Surrogate-model predictions for known or invented materials.

| Formula | Space group | Method | Result |
|---|---|---|---|
| ilmenite-type calcium stannate | - | ML-r2SCAN+U and HSE06 | high-frequency dielectric constant ε∞ 3.44 |
| K2Si2 | P-62m | ML-DFT-HSE06 | high-frequency dielectric constant ε∞ 5.44 |
| magnesium germanide | Fm-3m | ML-DFT-r2SCAN | high-frequency dielectric constant ε∞ 13.3 |
| thallium indium diselenide | P-1 | ML-DFT-r2SCAN | high-frequency dielectric constant ε∞ 8.5 |
| TlCdI3 | Pnma | ML-DFT-HSE06 | high-frequency dielectric constant ε∞ 5.53 |
| Al15Ni8O32Si | Cmm2 | ML-DFT-HSE06 | high-frequency dielectric constant ε∞ 3.62 |
| AsMgO12P3Zn | Cc | ML-PBEsol+U | high-frequency dielectric constant ε∞ 3.09 |
| Os2ZrSi | Fm-3m | ML-DFT-r2SCAN | ε∞ (r2SCAN) 24.4 |
| Mn4HTe2Br3 | P2221 | ML-DFT-r2SCAN | ε∞ (r2SCAN) 5.45 |
| CaILaO2 | P21/m | ML-r2SCANh | high-frequency dielectric constant ε∞ 3.73 |
| lithium chloride | Fm-3m | ML-DFT-HSE06 | high-frequency dielectric constant ε∞ 2.83 |
| N10Sc8W | P-1 | ML-DFT-r2SCAN | ε∞ (r2SCAN) 9.9 |
| Sr4InGaSb2O12 | Ima2 | ML-DFT-HSE06 | high-frequency dielectric constant ε∞ 3.69 |
| Na3AlCr2Ag2S6 | I-42m | ML-DFT-r2SCAN | high-frequency dielectric constant ε∞ 5.82 |
| Ag2F14Hf2Li | C2/m | ML-DFT-HSE06 | high-frequency dielectric constant ε∞ 2.82 |
| As2Ba4S9Si | C2 | ML-DFT-HSE06 | high-frequency dielectric constant ε∞ 4.86 |
| Sr9Nb2Si3O20 | Amm2 | ML-DFT-r2SCAN | ε∞ (r2SCAN) 3.40 |
| PbSn4Te5 | I4/mmm | ML-DFT-HSE06 | high-frequency dielectric constant ε∞ 31.3 |
| K4HgCdAsP | R3m | ML-DFT-r2SCAN | high-frequency dielectric constant ε∞ 6.00 |
| BaCaMn2O12Te2 | P-31c | ML-r2SCAN+U and HSE06 | high-frequency dielectric constant ε∞ 3.75 |
| MgBeTe2 | Pna21 | ML-DFT-r2SCAN | high-frequency dielectric constant ε∞ 5.94 |
| Co2HgMgSe4 | I-42m | ML-DFT-r2SCAN | ε∞ (r2SCAN) 8.0 |
| silver dicyanamide | P3121 | ML-DFT-HSE06 | high-frequency dielectric constant ε∞ 3.44 |
| HfZrGe2O8 | I-4m2 | ML-DFT-r2SCAN | ε∞ (r2SCAN) 4.03 |
| mercuric oxide | P63/mmc | ML-DFT-r2SCAN | ε∞ (r2SCAN) 6.47 |
| SmNbO4 | C2/c | ML-DFT-r2SCAN | high-frequency dielectric constant ε∞ 4.50 |
| F7HfSm | P21 | ML-DFT-r2SCAN | ε∞ (r2SCAN) 2.16 |
| ScSF | Pmmn | ML-DFT-r2SCAN | ε∞ (r2SCAN) 4.75 |
| AsRbTe2 | C2/c | ML-DFT-r2SCAN | ε∞ (r2SCAN) 6.75 |
| PdHf2O6 | P-31c | ML-DFT-r2SCAN | ε∞ (r2SCAN) 6.45 |
| AlGaO8V2 | Pnma | ML-DFT-r2SCAN | ε∞ (r2SCAN) 3.97 |
| Al2Ge4O11 | P-1 | ML-DFT-HSE06 | high-frequency dielectric constant ε∞ 2.76 |